Surrogate-model predictions

At the ML-predicted hybrid DFT (HSE06) level, the Cu–Na complex (Cuᵢ–Naᵢ) in wurtzite gallium nitride [P6₃mc] shows a complex binding energy (energy released on pairing) for Cuᵢ′ + Naᵢ• ⇌ (Cuᵢ–Naᵢ)× of 0.92 eV.
At the surrogate hybrid DFT (HSE06) level, the Al–Be complex (Al_{Si}–Be_{Ge}) in zinc-blende SiGe [F4̄3m] (compositionally ordered alloy) shows a complex binding energy (energy released on pairing) for Al_{Si}′ + Be_{Ge}′′ ⇌ (Al_{Si}–Be_{Ge})′′′ of -1.01 eV.